Compound; Theory; Interface energy E_int [J/m²]
MnCoSi on InGaP2(110); ML-DFT (r2SCAN); 2.30
AlGaAs2(001)–TaPd2 interface; ML-DFT (r2SCAN); 0.72
indium arsenide (110)–Ca5Si3 interface; ML-DFT (r2SCAN); -0.80
gallium antimonide (001)–HfGa2 interface; ML-DFT (r2SCAN); 0.98
Ga2AsP(110)–Pd3Pb interface; ML-DFT (r2SCAN); 0.29
4H-SiC(0001)–La4Rh3 interface; ML-DFT (r2SCAN); 1.36
Cd2SeTe(110)–CoZn13 interface; ML-DFT (r2SCAN); 0.59
AlGaN2(0001)–Ni3Sb interface; ML-DFT (r2SCAN); 1.49
3C-SiC(001)–Sc3In interface; ML-DFT (r2SCAN); 1.02
Ga2AsP(110)–scandium antimonide interface; ML-DFT (r2SCAN); 0.40
beryllium telluride (001)–trinickel silicide interface; ML-DFT (r2SCAN); 1.52
diamond(111)–Zr3Au interface; ML-DFT (r2SCAN); 2.51
zinc telluride (001)–sodium interface; ML-DFT (r2SCAN); -2.55
LaZn on AlGaAs2(001); ML-DFT (r2SCAN); -1.67
cadmium selenide (0001)–VPt interface; ML-DFT (r2SCAN); 0.94
silicon(111)–Ni2Ga3 interface; ML-DFT (r2SCAN); 0.75